# Machine-learning estimates for known or invented materials

Q: What does ML-PBEsol + spin-orbit coupling give for Ga$_8$RuY$_2$ in P4/mmm, #123?
A: The electron-phonon resistivity at 300 K is 23.1 micro-ohm cm.

Q: What does an ML model of a dielectric-dependent hybrid + spin-orbit coupling give for the junction between LaAl$_x$Lu$_{1-x}$O$_3$ (x = 0.75) and BiGa$_x$Y$_{1-x}$O$_3$ (x = 0.5) (substrate: LaScO$_3$(001)) (remark: this method failed a lab check)?
A: The barrier height for electrons going from the first layer to the second layer is -1.68 eV.

Q: What does ML-r2SCAN+rVV10 give for the (11$\bar{2}$0) surface of Te$_2$SeSI$_2$ in R3m, #160?
A: The surface energy σ is 0.26 J/m².

Task: estimate the ML-r2SCAN+rVV10 result for Ru (0001)/N-ended Ta$_2$N ($\bar{1}$2$\bar{1}$1) (remark: this method failed a lab check).
Answer: interfacial work of separation 4.18 J/m²

Task: estimate the ML-r2SCAN result for YB2 on InAlAs2(001).
Answer: interface energy 0.28 J/m²

Q: What does ML-r2SCAN+rVV10 give for Tl (0001)/N-ended MoN (11$\bar{2}$0) (remark: this method failed a lab check)?
A: The interfacial work of separation is 0.73 J/m².

Task: estimate the ML-r2SCAN result for V$_2$Ca$_3$SrN$_6$ in C2/c, #15.
Answer: enthalpy of formation -1.35 eV per atom

Task: estimate the ML-r2SCAN with hybrid band edges result for the Ge$_{0.6}$Hf$_{0.4}$O$_{1.22}$N$_{0.52}$/GaN interface (remark: a learned potential made the glass; this method failed a lab check).
Answer: conduction band discontinuity (insulator minus the semiconductor) 1.13 eV

Task: estimate the ML-r2SCAN+rVV10 result for the (20$\bar{1}$) surface of Sc$_5$Se$_5$S$_3$ in P2$_1$, #4.
Answer: surface energy σ 0.56 J/m²

Task: estimate the ML-r2SCAN with HSE06 band edges result for a $\mathrm{Sc_{N}}$ center in ScNO$_4$ in P2$_1$/c, #14 (at the chemical potential limit most favorable to the defect) (remark: further charges may be stable).
Answer: ΔH$_f$ (E$_F$ = E$_{VBM}$ + E$_g$/2) 3.62 eV

Task: estimate the ML-HSE06 result for glassy Si$_{17.7}$Ti$_{11.1}$La$_{3.1}$Mg$_{2.8}$O$_{65.2}$ (remark: a learned potential made the glass).
Answer: estimated band gap including tail states 4.55 eV

Q: What does ML-r2SCAN+rVV10 with HSE06 band edges give for the Ta (111)/SnS monolayer junction (remark: this method failed a lab check)?
A: The n-type barrier height is 0.95 eV.

Q: What does ML-r2SCAN+rVV10 give for amorphous Sr70Y27Ba3 oxynitride with 16% N (remark: a learned potential made the glass)?
A: The Young modulus is 59 GPa.

Task: estimate the ML-r2SCAN result for the NbB$_2$/Ga$_2$AsP (001) contact.
Answer: interface energy 1.26 J/m²

Task: estimate the ML-r2SCAN result for Zr$_{12}$Si$_9$SbSe$_2$S$_6$ in Pmm2, #25.
Answer: enthalpy of formation -1.25 eV per atom

Q: What does ML-r2SCAN give for glassy GaB (atomic ratio Ga:B = 49:51) (remark: a learned potential made the glass)?
A: The low-frequency dielectric constant is 16.8.

Task: estimate the ML-r2SCAN+rVV10 result for glassy Si–Ta–Al–O–N (26.4 at.% Si, 6.2 at.% Ta, 2.1 at.% Al, 52.9 at.% O and 12.4 at.% N) (remark: a learned potential made the glass).
Answer: density 3.59 g/cm³

Q: What does ML-HSE06 on a learned potential's paths give for Cd migration by the interstitial mechanism in CdSb4As4S in R3m (charge: 2, path: the easiest)?
A: The E$_{mig}$ is 0.42 eV.

Q: What does ML-r2SCAN+rVV10 give for the (10-1) surface of CuCoAuSe3 in Pm?
A: The E$_{vac}$ − E$_F$ is 5.45 eV.

Task: estimate the ML-r2SCAN with HSE06 band edges result for the NiAs$_2$/AlN (10$\bar{1}$0) contact (remark: this method failed a lab check).
Answer: n-type barrier height 2.69 eV

Task: estimate the ML-r2SCAN+rVV10 result for amorphous Y47Hf31La22 oxynitride with 45% N (remark: a learned potential made the glass).
Answer: density 6.69 g/cm³

Q: What does ML-HSE06 give for Ir$_4$Si in Im$\bar{3}$m, #229?
A: The estimated E$_g$ is 0.00 eV.

Q: What does ML-r2SCAN give for RhSn$_4$Sc$_2$Mg$_2$ in Cmmm, #65?
A: The ħω_p is 4.07 eV.

Task: estimate the ML-r2SCAN+rVV10 result for glassy MgAsSe (atomic ratio Mg:As:Se = 28:33:39) (remark: a learned potential made the glass).
Answer: density 4.09 g/cm³

Q: What does ML-r2SCAN give for amorphous SiO2/HfO2 with an oxide layer of 75% Ce and 25% Sm (remark: a learned potential made the glass; this method failed a lab check; the HfO2 is largely crystalline)?
A: The gate threshold voltage shift is -0.476 V.

Task: estimate the ML-r2SCAN result for Hf2TiRh in P4/mmm.
Answer: bulk elastic modulus 137 GPa

Task: estimate the ML-r2SCAN result for crystalline YN on ZrO$_2$, with 2 interfacial O atoms per nm² (remark: a learned potential made the glass; this method failed a lab check).
Answer: WF_eff 3.83 eV

Q: What does ML-r2SCAN with HSE06 band edges give for a $\mathrm{Cl_{i}}$ center in GaInBaF$_6$ in P3m1, #156 (at the chemical potential limit most favorable to the defect) (remark: further charges may be stable)?
A: The ΔH$_f$ (E$_F$ = E$_{VBM}$ + E$_g$/2) is 1.73 eV.

Q: What does ML-r2SCAN give for Pr4Y14As3Rh4Se5 in Pmmm?
A: The bulk elastic modulus is 71 GPa.

Task: estimate the ML-HSE06 + spin-orbit coupling result for InAs0.5625P0.4375/Hg0.25Cd0.75S0.9375Se0.0625 on GaP0.25Sb0.75(001) (remark: this method failed a lab check).
Answer: barrier height for holes going from the first layer to the second layer 0.87 eV

Q: What does an ML model of a dielectric-dependent hybrid + spin-orbit coupling give for the junction between Ba$_{0.5}$Ca$_{0.5}$Hf$_{0.25}$Ti$_{0.75}$O$_3$ and K$_{0.5}$Na$_{0.5}$Ta$_{0.25}$Nb$_{0.75}$O$_3$ (substrate: KNbO$_3$(001)) (remark: this method failed a lab check)?
A: The barrier height for holes going from the first layer to the second layer is -0.06 eV.

Task: estimate the ML-PBEsol result for Ni$_4$Si$_3$ in Pnma, #62.
Answer: modulus of rigidity 85 GPa